Estimates, from a fitted model

compound | ML-estimated band gap [electron volts]
BaCd1.96Zn0.04P2 1.35
Ir3SnO8 0.99
Ba3Sc2(AsO4)4 4.65
Ag5I0.5Se0.5O6 1.47
potassium metathiosilicate (K2SiS3) 3.75
Y2S0.09O2.91 5.45
Zn5GaInSe8 2.25
Na4Pb4SeO8 3.06
CaH4N2 4.48
NbAg3Se4 (P-43m, #215) 2.06
Cl2CsRb (Fm-3m) 8.12
Be2Si0.97Ge0.03O4 8.24
As0.559Al0.8Ga0.2Sb0.441 1.53
Rb3ErAs2O8 5.24
Ba1.52Sr2.48LiTa3O12 4.32
praseodymium orthoniobate (PrNbO4) 4.52
H2CeN2 2.62
Er0.19Lu0.81VO4 (I41/amd, #141) 3.70
RbIn(SiSe3)2 2.35
NdGa(SbO4)2 3.51
Al3.99Co0.01C3 2.29
Ho0.9Tb0.1PTe 0.62
SnS0.55Se0.45 0.98
Hf0.99Zr0.01Ag4O4 1.93
GeCr2O3F2 2.41
Si(WO3)2 1.18
CsF0.6I0.4 6.34
Al0.06In0.94N 1.13
Tl4Si5Sb8Se24 1.48
MgCd0.95Zn0.05Si2P4 2.24
Ga3Hg2S2 1.46
Ba2TiZn6P4S20 2.43